1. Mg<sub>3</sub>BeGeS<sub>6</sub> (space group Cmce, #64): ML-hybrid DFT (HSE06) predicted energy gap 2.99 eV
2. In(001) (I4/mmm)/Ge<sub>2</sub>ON<sub>2</sub>(110) (Cmc2<sub>1</sub>): ML-r²SCAN+rVV10 (remark: this method failed a lab check) interface separation energy 1.40 J m-2
3. AgInTe<sub>2</sub>(001) (I-42d)/Sb<sub>2</sub>S<sub>3</sub>(100) (Pnma) interface: ML-r²SCAN+rVV10 with HSE06 band edges valence-band edge of AgInTe<sub>2</sub> above that of Sb<sub>2</sub>S<sub>3</sub> 0.57 eV
4. YPO<sub>4</sub>(110) (I4<sub>1</sub>/amd)/ZnSb<sub>2</sub>O<sub>6</sub>(100) (P4<sub>2</sub>/mnm): ML-r²SCAN+rVV10 (remark: this method failed a lab check) interface separation energy 1.28 J m-2